Estimated by a model fitted to DFT

crystal & functional & remark & result \\
\hline
cubic Al(100) grown on monoclinic LaTaO₄(001) & estimated r²SCAN+rVV10 & this method failed a lab check: work of separation & work of separation per unit area 0.77 J/m2 \\
Au(111)/MnP-type NiSi(210) & estimated r²SCAN+rVV10 & this method has passed no lab check, and failed one on pairs that react & interface separation energy 2.55 J/m2 \\
cubic LiZnP(110) grown on cubic NaBr(100) & estimated r²SCAN+rVV10 & - & work of separation per unit area 0.28 J/m2 \\
La(111)/molybdenum disilicide-type WSi₂(110) & estimated r²SCAN+rVV10 & this method has passed no lab check, and failed one on pairs that react & interface separation energy 2.85 J/m2 \\
cubic CsBr(110) grown on monoclinic MnPS₃(001) & estimated r²SCAN+rVV10 & - & work of separation per unit area 0.22 J/m2 \\
I4/mmm Bi2O2Te(112) on P63mc InN(10-10) & estimated r²SCAN+rVV10 & - & work of separation per unit area 1.48 J/m2 \\
hexagonal Ti₃SiC₂(0001) grown on hexagonal LaCu₂(0001) & estimated r²SCAN+rVV10 & - & work of separation per unit area 3.71 J/m2 \\
hexagonal Nb₅N₆(0001) grown on orthorhombic BaCl₂(001) & estimated r²SCAN+rVV10 & this method failed a lab check: work of separation & work of separation per unit area 0.98 J/m2 \\
cubic Li(100) grown on cubic In₂O₃(110) & estimated r²SCAN+rVV10 & this method failed a lab check: work of separation & work of separation per unit area 2.62 J/m2 \\
orthorhombic BaCO₃(001) grown on rhombohedral RbHoSe₂(10-11) & estimated r²SCAN+rVV10 & - & work of separation per unit area 0.54 J/m2 \\
orthorhombic SrZrO₃(001) grown on tetragonal LaSF(101) & estimated r²SCAN+rVV10 & - & work of separation per unit area 1.17 J/m2 \\
hexagonal Tm(10-11) grown on cubic HfC(100) & estimated r²SCAN+rVV10 & - & work of separation per unit area 2.73 J/m2 \\
orthorhombic V₆Si₅(011) grown on tetragonal Ta₂Si(211) & estimated r²SCAN+rVV10 & - & work of separation per unit area 4.05 J/m2 \\
hexagonal Hf(0001) grown on orthorhombic LaOS(110) & estimated r²SCAN+rVV10 & this method failed a lab check: work of separation & work of separation per unit area 2.49 J/m2 \\
Na(110)/sinoite-type Si₂N₂O(110) & estimated r²SCAN+rVV10 & this method failed its lab check & interface separation energy 1.54 J/m2 \\
hexagonal MnSb(10-10) grown on orthorhombic CsPbBr₃(010) & estimated r²SCAN+rVV10 & this method failed a lab check: work of separation & work of separation per unit area 0.41 J/m2 \\
cubic Ca(111) grown on tetragonal Ta₃B₂(111) & estimated r²SCAN+rVV10 & - & work of separation per unit area 2.51 J/m2 \\
TaN(10-10) (P-6m2) grown on hexagonal LiPd(0001) & estimated r²SCAN+rVV10 & - & work of separation per unit area 2.71 J/m2 \\
orthorhombic LaYO₃(100) grown on orthorhombic LaInO₃(001) & estimated r²SCAN+rVV10 & - & work of separation per unit area 2.38 J/m2 \\
hexagonal ScB₂(10-11) grown on orthorhombic Ti₆Ge₅(011) & estimated r²SCAN+rVV10 & - & work of separation per unit area 2.96 J/m2 \\
cubic TbZn(111) grown on trigonal MgI₂(0001) & estimated r²SCAN+rVV10 & this method failed a lab check: work of separation & work of separation per unit area 0.7 J/m2 \\
I4/m Nb5Se4(110) on R-3m NaInSe2(11-20) & estimated r²SCAN+rVV10 & this method failed a lab check: work of separation & work of separation per unit area 0.91 J/m2 \\
RuAl(110)/TaN-ended ε-Fe2N-type Ta₂N(10−11) & estimated r²SCAN+rVV10 & this method has passed no lab check, and failed one on pairs that react & interface separation energy 3.35 J/m2 \\
orthorhombic Cr₃C(011) grown on TiO₂(112) (I4₁/amd) & estimated r²SCAN+rVV10 & this method failed a lab check: work of separation & work of separation per unit area 2.4 J/m2 \\